These calculated values have been blurred a little, so none is exact

Task: estimate the approximate hybrid DFT (HSE06) result for Ga_Ti–Mg_Ti in rutile (titania) (remark: sensitive to the host's soft mode; Ga_Ti–Mg_Ti(0) may not be converged).
Answer: charge-state transition level (0/-3) referenced to the VBM 0.43 eV

Q: What does approximate hybrid DFT (HSE06) give for As_Si–P_Ge in zinc-blende SiGe in F-43m (compositionally ordered alloy) (remark: As_Si–P_Ge can rearrange into a lower defect)?
A: The E_bind (positive = bound) for E_F = E_v + E_g/2 is -0.53 eV.

Task: estimate the approximate hybrid DFT (HSE06) result for F_O–Y_Hf in o-hafnium dioxide in Pca21.
Answer: E_bind (positive = bound) for neutral defects 5.78 eV

Task: estimate the approximate hybrid DFT (HSE06) result for Mg_Si–Li_i in low quartz (silicon dioxide) (remark: the host may rearrange around Mg_Si–Li_i(+2)).
Answer: charge-state transition level (+2/+1) referenced to the VBM 0.45 eV

Task: estimate the approximate DFT (r2SCAN) result for Zr migration by the vacancy mechanism in BAs in F-43m (zinc-blende, on B's site, paired with a vacancy of B, charge -2).
Answer: three-dimensional migration energy 3.12 eV

Task: estimate the approximate DFT (r2SCAN) result for lanthanum diffusing interstitially in 4H-silicon carbide in P63mc (triply positive).
Answer: migration barrier within the (0 0 1) plane 2.82 eV

Q: What does approximate hybrid DFT (HSE06) give for Mo_In–H_i in bixbyite indium sesquioxide in Ia-3?
A: The E_bind (positive = bound) for Mo_In^+3 + H_i^+1 → (Mo_In–H_i)^+4 is -0.75 eV.

Task: estimate the approximate hybrid DFT (HSE06) result for Zr vacancy in monoclinic ZrO2 in P21/c (remark: the host may rearrange around v_Zr(0); the host may rearrange around v_Zr(-1); v_Zr can rearrange into a lower defect).
Answer: charge-state transition level (0/-1) referenced to the VBM 1.86 eV